All results below come from a machine-learned surrogate that estimates what the named method would give; none is a calculation or measurement. Some random noise has been added.

Q: What is the ML-predicted r²SCAN interfacial segregation energy (energy at the preferred interface site, taking the semiconductor interior as zero) for the Pt3Si (cementite type)/SiGe (110) interface with the Nb_i defect (remark: an idealized interface)? A: -2.5 eV.
In the ML-predicted r²SCAN description of an interface between cadmium and silicon (111) containing the Cu_i defect (remark: an idealized interface), the segregation energy per dopant atom is about -1.18 eV.
Estimated best-site segregation energy (interface minus semiconductor interior) for gallium at a site normally held by Ge at the interface of germanium (110) with an overlayer of V3Pd (remark: an idealized interface) (ML-predicted r²SCAN): -0.64 eV.
Using ML-predicted r²SCAN, we find that the best-site segregation energy (interface minus semiconductor interior) for one silver atom in an interstitial position sitting between the strontium monogermanide (relaxed from COD 2311053) film and the silicon (110) surface (remark: an idealized interface) is about -2.59 eV.
Turning to interstitial carbon at the plane of contact between YZn and SiGe (001) (remark: an idealized interface), the ML-predicted r²SCAN interfacial segregation energy amounts to about -2.97 eV.
For boron occupying one Si site at the interface of Rh2Si (Co2Si type) on silicon (110) (remark: an idealized interface), ML-predicted r²SCAN gives the dopant segregation energy (positive if the dopant prefers the semiconductor interior to every interface site) as -0.3 eV.
